# Output of a DFT surrogate for possibly hypothetical materials (not simulated directly)

- CoGa$_3$(001) [P4$_2$/mnm] with a copper monotelluride (001) [Pmmn] overlayer: ML-r²SCAN+rVV10 (remark: this method failed a lab check) work of separation 0.89 J/m^2
- Bi$_2$GeTe$_4$(0001) [R$\bar{3}$m] with a ruthenium disulfide (100) [Pa$\bar{3}$] overlayer: ML-r²SCAN+rVV10 (remark: this method failed a lab check) work of separation 0.59 J/m^2
- xenon(111) [Fm$\bar{3}$m] with a thallium bismuth sulfide (0001) [R$\bar{3}$m] overlayer: ML-r²SCAN+rVV10 (remark: this method failed a lab check) work of separation 0.15 J/m^2
- thallium chloride (100) [Pm$\bar{3}$m] with a lanthanum oxyfluoride (001) [P4/nmm] overlayer: ML-r²SCAN+rVV10 (remark: this method failed a lab check) work of separation 0.42 J/m^2
- tin selenide (100) [Pnma] with a SmSI(0001) [R$\bar{3}$m] overlayer: ML-r²SCAN+rVV10 (remark: this method failed a lab check) work of separation 0.22 J/m^2
- lutetium niobate (010) [C2/c] with a hafnium oxide (111) [Fm$\bar{3}$m] overlayer: ML-r²SCAN+rVV10 (remark: this method failed a lab check) work of separation 1.80 J/m^2
- P-6c2 BaTiSi3O9(0001) on P63/mmc InS(0001): ML-r²SCAN+rVV10 (remark: this method failed a lab check) work of separation 0.30 J/m^2
- gallium(II) sulfide (0001) [P6$_3$/mmc] with a scandium fluoride (110) [Pm$\bar{3}$m] overlayer: ML-r²SCAN+rVV10 (remark: this method failed a lab check) work of separation 0.13 J/m^2
- CoGa$_3$(001) [P4$_2$/mnm] with an AlInAs$_2$(100) [P$\bar{4}$m2] [zincblende (110)] overlayer: ML-r²SCAN+rVV10 (remark: this method failed a lab check) work of separation 1.68 J/m^2
- zirconium trialuminide (001) [I4/mmm] with a chromium nitride (100) [Fm$\bar{3}$m] overlayer: ML-r²SCAN+rVV10 (remark: this method failed a lab check) work of separation 2.49 J/m^2
- gallium borate (10$\bar{1}$4) [R$\bar{3}$c] with a magnesium bismuthate (100) [P4$_2$/mnm] overlayer: ML-r²SCAN+rVV10 (remark: this method failed a lab check) work of separation 1.27 J/m^2
- silicon carbide (111)B [F$\bar{4}$3m] with a NdRhO$_3$(001) [Pnma] overlayer: ML-r²SCAN+rVV10 (remark: this method failed a lab check) work of separation 3.79 J/m^2
- copper dialuminide (101) [I4/mcm] with a Cs$_2$P$_3$(001) [Fmmm] overlayer: ML-r²SCAN+rVV10 (remark: this method failed a lab check) work of separation 0.39 J/m^2
- antimony trisulfide (101) [Pnma] with an Ir$_2$Si(010) [Pnma] overlayer: ML-r²SCAN+rVV10 (remark: this method failed a lab check) work of separation 1.80 J/m^2
- antimony telluride (0001) [R$\bar{3}$m] with a PtSb(10$\bar{1}$0) [P6$_3$/mmc] overlayer: ML-r²SCAN+rVV10 (remark: this method failed a lab check) work of separation 0.38 J/m^2
- LuPd(110) [Pm$\bar{3}$m] with a cadmium sulfide (110) [F$\bar{4}$3m] overlayer: ML-r²SCAN+rVV10 (remark: this method failed a lab check) work of separation 1.88 J/m^2
- sodium chloride (100) [Fm$\bar{3}$m] with a V$_3$B$_4$(001) [Immm] overlayer: ML-r²SCAN+rVV10 (remark: this method failed a lab check) work of separation 0.59 J/m^2
- I4/mmm In(001) on P63/mmc WB2(0001): ML-r²SCAN+rVV10 (remark: this method failed a lab check) work of separation 3.04 J/m^2
- Fm-3m PbTe(110) on R-3c Ti2O3(0001): ML-r²SCAN+rVV10 (remark: this method failed a lab check) work of separation 1.24 J/m^2
- P-3m1 Er2O2Se(0001) on R-3 MgTiO3(10-14): ML-r²SCAN+rVV10 (remark: this method failed a lab check) work of separation 1.53 J/m^2
- gallium(III) selenide (010) [Cc] with a calcium chloride (100) [Pnnm] overlayer: ML-r²SCAN+rVV10 (remark: this method failed a lab check) work of separation 0.51 J/m^2
- Fm-3m BaF2(111) on I-42d CuAlS2(101): ML-r²SCAN+rVV10 (remark: this method failed a lab check) work of separation 0.78 J/m^2
- Fm-3m TaN(100) on R-3m HgIn(11-20): ML-r²SCAN+rVV10 (remark: this method failed a lab check) work of separation 1.40 J/m^2
- germanium dioxide (10$\bar{1}$0) [P3$_1$21] with an InGaP$_2$(100) [P$\bar{4}$m2] [zincblende (110)] overlayer: ML-r²SCAN+rVV10 (remark: this method failed a lab check) work of separation 1.74 J/m^2
- Fm-3m Al(110) on Fd-3m C(111), fit 4: ML-r²SCAN+rVV10 (remark: this method failed a lab check) work of separation 4.99 J/m^2
- Fm-3m Co2FeAl(110) on Fm-3m NbC(100): ML-r²SCAN+rVV10 (remark: this method failed a lab check) work of separation 2.93 J/m^2
- C2/m Ga2O3(100) on F-43m BSb(110): ML-r²SCAN+rVV10 (remark: this method failed a lab check) work of separation 0.54 J/m^2
- cadmium cyanamide (01$\bar{1}$2) [R$\bar{3}$m] with a NbRuSb(110) [F$\bar{4}$3m] overlayer: ML-r²SCAN+rVV10 (remark: this method failed a lab check) work of separation 1.46 J/m^2
- YNiBi(110) [F$\bar{4}$3m] with a Ca$_4$P$_2$O(001) [I4/mmm] overlayer, lattice match 3: ML-r²SCAN+rVV10 (remark: this method failed a lab check) work of separation 1.07 J/m^2
- pentatitanium trisilicide (0001) [P6$_3$/mcm] with a silver(100) [Fm$\bar{3}$m] overlayer: ML-r²SCAN+rVV10 (remark: this method failed a lab check) work of separation 2.59 J/m^2
- gadolinium niobate (010) [C2/c] with a tungsten trioxide (001) [P4/nmm] overlayer: ML-r²SCAN+rVV10 (remark: this method failed a lab check) work of separation 0.55 J/m^2
- Fm-3m Rb2Se(111) on Fm-3m ZrO2(110): ML-r²SCAN+rVV10 (remark: this method failed a lab check) work of separation 0.58 J/m^2